Estimates, from a fitted model

The standard ML-estimated E_g of Al$_{0.29}$Ga$_{0.71}$P is 2.05 eV.
So the ML-estimated hardness H of CaMn$_2$Be$_3$Ge$_3$O$_{12}$ is 9.3 GPa.
Typical ML-estimated thermal expansion coefficient of PdBr: 12 10⁻⁶/K
In addition, the ML-estimated volume per atom of BaSmCoO$_4$ (I4/mmm, no. 139) is 13.56 Å³.
By comparison, the ML-estimated incompressibility of ZnB2F8 is 39 GPa.
entry: TmS$_2$ (Pa$\bar{3}$, no. 205) | ML-estimated indentation hardness | 4.83 GPa
The ML-estimated total thermal conductivity of Mn$_2$Fe$_5$Rh$_3$O$_{16}$ is 9.0 W m⁻¹ K⁻¹ (room temperature).
The ML-estimated bandgap associated with Al$_{0.12}$As$_{0.03}$Ga$_{0.38}$In$_{0.5}$P$_{0.97}$ is 2.0 eV.
Recall: the ML-estimated cell parameter a of Cr$_{14}$Co$_2$O$_9$ (I4/m, no. 87) is 0.688 nm.
In what follows, the ML-estimated total thermal conductivity of CsBiTe$_2$ is taken as 0.57 W/(m K).
Yes — the room-temperature ML-estimated volume per atom of BaLi$_4$SnAu$_2$Se$_8$ is 22.8 Å³.
Keep in mind that the ML-estimated thermal conductivity k of Sr$_3$Yb$_4$O$_9$ is 2.59 W m⁻¹ K⁻¹.